Estimated by a model fitted to DFT

{"formula": "P4/mmm NbIr(101) on R-3m RbLaS2(0001)", "xc": "surrogate r2SCAN+rVV10", "remark": "this method failed a lab check: work of separation", "work of separation [J m-2]": 0.3}
{"formula": "Mo(110) on top of γ-LiAlO2-structured LiAlO2(100)", "xc": "surrogate r2SCAN+rVV10", "remark": "this method failed a lab check: a work of adhesion's change between two substrates", "work of separation [J m-2]": 1.2}
{"formula": "orthorhombic V2C(010)/tetragonal TiGa3(101)", "xc": "surrogate r2SCAN+rVV10", "work of separation [J m-2]": 4.1}
{"formula": "orthorhombic CaCl2(100)/cubic NaBr(100)", "xc": "surrogate r2SCAN+rVV10", "work of separation [J m-2]": 0.3}